Wherever a method is named below, the value is a machine-learned estimate of what it would give, not a calculation or measurement. Some random noise has been added.

[ML-predicted r2SCAN+rVV10] The relaxed separation work (lower of the values for leaving the impurity on the film or on the substrate) for CuAu(101) bonded to WO2(100) (tugarinovite structure) with an amount of Cl equivalent to 0.85 ML in between (remark: this method has passed no lab check, and failed one on pairs that react) is 1.9 J/m².
For the interfacial work of separation (both surfaces relaxed, impurity retained by the one that binds it more strongly) for Nb2O5(111) (B-type pentoxide structure) covered first with 11.9 atoms of C per square nanometre and then with Os(0001) (remark: this method failed a lab check: a work of adhesion's change between two substrates), the ML-predicted r2SCAN+rVV10 value is about 1.44 J/m².
For Pt(111)/LiNbO3(11-20) (lithium niobate structure) with 6.1 H atoms per square nanometre between film and substrate (remark: this method failed a lab check: a work of adhesion's change between two substrates), we find the ML-predicted r2SCAN+rVV10 work of adhesion (energy per area to part the interface into relaxed surfaces, leaving the impurity where the energy is lower) to be about 0.96 J/m².
The value we adopt for the ML-predicted r2SCAN relaxed work of separation of the Ga(010)/molybdenum disilicide-type WSi2(101) interface with 9.9 atoms of O per square nanometre (remark: not checked against measurements) is 1.19 J/m².
Entry for Nb(110)/tetragonal zirconia-type ZrO2(101) with F at a coverage of 1/4 ML between film and substrate (remark: this method failed a lab check: a work of adhesion's change between two substrates): ML-predicted r2SCAN+rVV10 relaxed separation work = 1.57 J/m2.
In the ML-predicted r2SCAN+rVV10 description of the TiN(001)-on-ZnTiO3(10-14) (ilmenite structure) interface carrying Cl at 12.4 atoms per nm² (remark: this method failed a lab check: a work of adhesion's change between two substrates), the work of separation after relaxation is 0.6 J/m2.
For the relaxed separation energy per unit area for the Pb(111)/B-ended TaB2(0001) (aluminium diboride structure) boundary decorated with C at a dose of 1.2e15 cm^-2 (remark: not checked against measurements), the ML-predicted r2SCAN value is 0.1 J/m2.
